# Estimates from a network trained on simulations for real and hypothetical materials

Crystal, Symmetry, Theory, Remark, Result
monolayer MoS2 supported on Mg(0001), -, ML-r²SCAN+rVV10 with HSE06 band edges, this method failed a lab check, electron barrier 0.39 eV
MgInAlO4, "P4122, tetragonal", ML-r²SCAN+U, -, hole mass 2.88 m_e
"interface of NaSbO3 with Ba0.5Ca0.5SnO3, pseudomorphic on Ba0.5Sr0.5TiO3(001)", -, an ML model of a dielectric-dependent hybrid + spin-orbit coupling, this method failed a lab check, hole barrier from the first layer into the second -0.01 eV
Cs2Al3Bi4, "Im-3m, cubic", ML-r2SCAN meta-GGA, -, bulk modulus 25.1 GPa